Learned estimates of DFT results.

PbZnVO4(OH) (lead zinc vanadate hydroxide) (space group Pnma) / ML-HSE06 hybrid DFT / optical permittivity ε_opt: 4.22